Machine-learning estimates, not calculations

{"formula": "tetragonal YSi2 (101) grown on rhombohedral YI3 (0001)", "xc": "surrogate r²SCAN+rVV10", "remark": "this method failed a lab check: work of separation", "work of separation W_sep [J/m²]": 0.5}
{"formula": "inverse perovskite Ti3AlN (100) grown on tetragonal PrOI (001)", "xc": "surrogate r²SCAN+rVV10", "remark": "this method failed a lab check: work of separation", "work of separation W_sep [J/m²]": 0.6}